NaThMgZnP3(110) surface [I-42d, #122], from the bulk band edges by ML-r²SCAN+rVV10 → E_vac − E_VBM 4.40 eV